Estimates, from a fitted model

For each compound: ML-estimated band gap [electron volts]; ML-estimated bulk modulus [gigapascals]; ML-estimated highest phonon frequency [cm⁻¹]
SrY2Te4In4Se6 = 1.47 34.3 240
Cs₇K₂Bi₄Br₈Cl₁₃ = 2.78 13.7 250
(NH₄)₂PtF₆ = 3.90 24.3 2600
TlPb₃Sb₂Br₃ = 0.91 26.5 130
LaSeCl = 2.59 62 230
Rb₂CdSe₁.₉₅Te₀.₀₅O₆ = 4.63 40.0 790
Ho₃Mo(IO₂)₃ = 2.17 55 860
Rb₉Ti₃Pt₁₂O₃₂F₂ = 1.83 95 730
Co₀.₃₅Na₀.₆₅GaO₂ = 3.03 96 730
Cd3BCBr2N = 2.65 37.8 1700
P₂Pb₄Se₆O₂₁ = 4.32 41.2 1000
K₀.₉₈Cu₀.₀₂Sb₂ = 0.77 18.6 200
Y₂AgS₆As = 2.06 54 390
NbNi0.99Pt0.01S5 = 0.89 43.9 510
CuCON = 4.03 16.5 2300
Co₀.₆₄Ni₀.₃₆Sb₃ = 0.16 94 260
RbScIn₂HgS₆ = 2.39 36.7 390
Ca₀.₉₅La₀.₀₅SnO₃ = 4.68 165 730
LiSb₃(BiO₃)₄ = 2.99 60 750
Ga₂SnSe₃ = 1.63 34.6 270
Fe₀.₉₀₂₅Co₀.₀₄₇₅O = 1.39 161 490
Zn₂TeSeO₇ [#4] = 4.00 56 860
Na₂Zr₂S₅ = 2.14 42.4 380
Ge₀.₉₉In₀.₀₁Se = 1.17 34.9 220
Ca₄Ga₄GeS₁₂ = 3.26 45.2 440
RhBi₂S₃.₃O₀.₇Cl = 0.93 56 530
Ga₂TeS₄ = 2.29 26.6 410
Sm(AlTe₂)₃ = 1.29 29.9 350
Ge₁.₇₇Sn₀.₂₃Bi₂Te₅ = 0.32 37.6 170
SrAgScS3 [Cmcm] = 2.30 63 320
BaLiAs3O9 = 4.88 62 990
Li₃B₀.₅Ga₀.₅N₂ = 3.79 74 1300